Rh4In3Sn [I4/mmm] by ML-r2SCAN → elastic constant (C44) 75.5 GPa
LaHTe [P-6m2] by ML-r2SCAN and PBEsol+U → elastic constant (C44) 44.9 GPa
LaCa2Si6 [C2/m] by ML-r2SCAN → elastic constant (C44) 48.3 GPa
ScBiSe3 [R3m] by ML-r2SCAN → elastic constant (C44) 18.7 GPa
La5Co2Ge [I4/mcm] by ML-r2SCAN → elastic constant (C44) 13.8 GPa
Ca6Y10Mn3Cu9Ge20 [P-4m2] by ML-r2SCAN → elastic constant (C44) 55.4 GPa
Sr4Ta2O9 [P63/m] by ML-r2SCAN → elastic constant (C44) 39.7 GPa
Ta2NbCr3Se12 [P-6m2] by ML-r2SCAN+rVV10 → elastic constant (C44) 8.2 GPa
AgGaSeTe [I212121] by ML-r2SCAN → elastic constant (C44) 19.4 GPa
ScBiO4 [P21/c] by ML-r2SCAN+U → elastic constant (C44) 87.4 GPa
UNb5 [C2/m] by ML-r2SCAN → elastic constant (C44) 31.9 GPa
HfTi2Ir2HAl3 [Amm2] by ML-r2SCAN → elastic constant (C44) 90.4 GPa
V4Zn2CN [P-3m1] by ML-r2SCAN → elastic constant (C44) 120.2 GPa
MoNi6Rh [Fmmm] by ML-r2SCAN → elastic constant (C44) 129.2 GPa
YAlCrP2 [I-4m2] by ML-r2SCAN → elastic constant (C44) 51.9 GPa
AgMnTlO4 [Imma] by ML-r2SCAN+U → elastic constant (C44) 35.6 GPa